Rough figures, taken from calculations and perturbed at random

α-aluminum(III) oxide (R-3c), vacancy–silicon defect pair (VAl–SiAl)
functional: approximate HSE06
remark: Si_Al–v_Al(-4) may not be converged; Si_Al–v_Al can rearrange into a lower defect; some electrons of Si_Al(-3) may be the host's own; v_Al can rearrange into a lower defect
binding energy (positive if they attract) (Fermi level at the conduction band's bottom): -0.81 eV